{"formula": "a-Sc0.8Lu0.2O1.5 gate dielectric on GaN", "xc": "ML-r2SCAN with hybrid band edges", "remark": "a learned potential made the glass; this method failed a lab check", "CBO (insulator − the semiconductor) [eV]": 1.66}
{"formula": "Ga0.1875Al0.8125N/ZnO heterojunction, strained to Cd0.1875Zn0.8125O (10−10)", "xc": "ML-HSE06 with spin–orbit coupling", "remark": "this method failed a lab check", "CBO (second layer − the first layer) [eV]": -1.07}
{"formula": "CoMo on an a-ZrO2 substrate", "xc": "ML-DFT (r2SCAN)", "remark": "a learned potential made the glass", "unrelaxed work of separation [J m⁻²]": 2.76}
{"formula": "sodium ozonide (NaO3)", "sg": "Imm2, no. 44", "case": "(1 3 0) face", "xc": "ML-DFT (r2SCAN)", "E_surf [J m⁻²]": 0.26}
{"formula": "amorphous Zr-Zn-Se-Te (35 at.% Zn, 21 at.% Se and 6 at.% Te, balance Zr)", "xc": "ML-DFT (r2SCAN)", "remark": "a learned potential made the glass", "ε_s": 18.7}
{"formula": "V in Ta at 700 K", "xc": "ML-DFT (r2SCAN)", "segregation free energy at grain boundaries (ΔF_seg) [eV]": -0.35}
{"formula": "lithium lead yttrium chloride (LiPbYCl6)", "sg": "P-31c, no. 163", "xc": "ML-hybrid DFT (HSE06)", "estimated bandgap [eV]": 5.14}
{"formula": "cesium calcium rhodium fluoride (CsCaRhF6)", "sg": "Imma, no. 74", "xc": "ML-hybrid DFT (HSE06)", "ion-clamped dielectric constant": 2.37}
{"formula": "LaRuAs", "sg": "I4/mmm", "case": "(001) surface", "xc": "ML-DFT (r2SCAN)", "vacuum work function [eV]": 2.08}
{"formula": "BaIr2GaB", "sg": "I4mm", "xc": "ML-DFT (r2SCAN)", "α_V/3 at 300 K [×10⁻⁶ K⁻¹]": 9.0}
{"formula": "tantalum tungsten boride (Ta2WB2)", "sg": "P4/mbm, no. 127", "xc": "ML-DFT-PBEsol", "shear modulus G [GPa]": 221}
{"formula": "NiSbO4", "sg": "I4_1md, no. 109", "xc": "ML-r2SCAN+U", "shear modulus G [GPa]": 89}
{"formula": "hexagonal Er (0001)/orthorhombic ScAlN2 (010) [wurtzite (10-10)] interface", "xc": "ML-r2SCAN+rVV10", "remark": "this method failed a lab check", "interfacial work of separation [J m⁻²]": 2.46}
{"formula": "a-Ti0.7Al0.3O1.13N0.48 gate dielectric on 4H-SiC", "xc": "ML-r2SCAN with hybrid band edges", "remark": "a learned potential made the glass; this method failed a lab check", "CBO (insulator − the semiconductor) [eV]": -0.71}
{"formula": "ZnSe/Si0.75Ge0.21875Sn0.03125 on ZnTe(110)", "xc": "ML-HSE06 with spin–orbit coupling", "remark": "this method failed a lab check", "CBO (second layer − the first layer) [eV]": -0.35}
{"formula": "Ca0.5Sr0.5TiO3/PbGe0.75Ti0.25O3 heterojunction, strained to LSAT (001)", "xc": "an ML model of a dielectric-dependent hybrid with spin–orbit coupling", "remark": "this method failed a lab check", "VBO (first layer − the second layer) [eV]": -0.88}
{"formula": "TeSe2O6", "sg": "Amm2, no. 38", "xc": "ML-hybrid DFT (HSE06)", "ion-clamped dielectric constant": 4.06}
{"formula": "ZnCu6SiTeS5", "sg": "Pnma, no. 62", "case": "calculated at 300 K", "xc": "ML-DFT (r2SCAN)", "phonon thermal conductivity of the isotopically pure crystal [W/mK]": 0.92}
{"formula": "RhSn contact to ZnSe (001)", "xc": "ML-r2SCAN with HSE06 band edges", "remark": "this method failed a lab check", "Schottky barrier height for electrons [eV]": 1.18}
{"formula": "W (110)–LaGaO3 (100) interface", "xc": "ML-r2SCAN+rVV10", "remark": "this method failed a lab check", "interfacial work of separation [J m⁻²]": 2.37}
{"formula": "ordered Ta0.2Nb0.8C", "sg": "Immm, no. 71", "xc": "ML-DFT (r2SCAN)", "ρ(300 K) [μΩ-cm]": 25.4}
{"formula": "Lu3AlS6", "sg": "R-3", "xc": "ML-DFT (r2SCAN)", "direction-averaged phonon thermal conductivity of the isotopically pure crystal at 300 K from the Boltzmann transport equation with r2SCAN [W/mK]": 4.4}
{"formula": "ZrV2Al4 intermetallic", "sg": "I4/mmm, no. 139", "xc": "ML-DFT (r2SCAN)", "K_0 [GPa]": 125}
{"formula": "Zn4O(SeO3)3", "sg": "R3m, no. 160", "xc": "ML-DFT (r2SCAN)", "shear modulus G [GPa]": 27.3}